These calculated values have been blurred a little, so none is exact

With approximate HSE06, we obtain for magnesium substituting for hafnium next to silicon in place of one hafnium atom in HfO2 (Pca21) an energy gain upon Mg_Hf(-2) + Si_Hf(0) → Mg_Hf–Si_Hf(-2) of 0.27 eV.